## amorphous As38Ge37Se25
ML-r²SCAN with HSE06's shift results
remark: a learned potential made the glass; this method failed a lab check
estimated optical band gap Eg from the Tauc plot: 0.69 eV

## amorphous Al0.9Ba0.1O0.68N0.51
ML-r²SCAN with HSE06's shift results
remark: a learned potential made the glass; this method failed a lab check
estimated optical band gap Eg from the Tauc plot: 4.17 eV

## amorphous Y2O3-Al2O3-BaO (molar ratio 65.5:11.5:23)
ML-r²SCAN with HSE06's shift results
remark: a learned potential made the glass; this method failed a lab check
estimated optical band gap Eg from the Tauc plot: 5.15 eV

## amorphous Hf72Ca28 oxide
ML-r²SCAN with HSE06's shift results
remark: a learned potential made the glass; this method failed a lab check
estimated optical band gap Eg from the Tauc plot: 5.58 eV